Approximate values from a learned model for possibly hypothetical materials (not first-principles results).

We ran an ML model of a dielectric-dependent hybrid with spin–orbit coupling on the interface of SrTiO<sub>3</sub> with K<sub>0.5</sub>Na<sub>0.5</sub>Nb<sub>0.5</sub>Sb<sub>0.5</sub>O<sub>3</sub> on Y<sub>0.5</sub>Bi<sub>0.5</sub>GaO<sub>3</sub>(001) (remark: this method failed a lab check) and found that its barrier height for holes going from SrTiO<sub>3</sub> to K<sub>0.5</sub>Na<sub>0.5</sub>Nb<sub>0.5</sub>Sb<sub>0.5</sub>O<sub>3</sub> is 0.75 eV.
We ran ML-r2SCAN on a neutral gold vacancy defect in cubic Zr-Au-Al compound ZrAuAl [F-43m, #216] (Au-rich) and found that its energy of formation is 3.90 eV.
When the Al(001)/antifluorite-structured Li<sub>2</sub>O(111) interface is calculated with ML-r2SCAN+rVV10 with HSE06 band edges, the n-type Schottky barrier is 5.00 eV.
We ran ML-r2SCAN+rVV10 with HSE06 band edges on orthorhombic ZrGe<sub>2</sub>(010) on tetragonal Rb<sub>2</sub>HgO<sub>2</sub>(001) (remark: this method failed a lab check) and found that its n-type Schottky barrier is 0.92 eV.